Estimated by a model fitted to DFT

compound & functional & ideal work of separation (W_sep) [J/m^2] \\
\hline
cubic Ti2C (100) grown on tetragonal NbPd3 (001) & ML-estimated r2SCAN+rVV10 & 3.95 \\